Calculated results with some random noise added

Formula  System  Functional  Binding energy (positive if they attract) (F_O(+1) + Sr_Hf(-2) → F_O–Sr_Hf(-1)) [eV]
monoclinic HfO$_{2}$  Hf-site Sr next to O-site F  approximate DFT-HSE06  0.75